Estimates from a network trained on simulations for known or invented materials.

We ran ML-DFT (r2SCAN) on gadolinium dihydride (Fm-3m, #225) and found that its average acoustic velocity is 2.97 km/s.